Surrogate-model predictions

- ZrGe(110) [Pnma] on a Mg(0001) [P6₃/mmc] substrate: ML-estimated r2SCAN+rVV10 work of separation 1.58 J/m²